A fitted model's guesses for possibly hypothetical materials

Sc5Sn3 on an AlN(000-1) substrate
functional: ML-r²SCAN with HSE06 band edges
remark: this method failed a lab check
Schottky barrier to the conduction band: 2.10 eV

Fm-3m Pb(100) on Pm-3m Ca3BiN(100)
functional: ML-r²SCAN+rVV10 with HSE06 band edges
remark: this method failed a lab check
Schottky barrier to the conduction band: 0.85 eV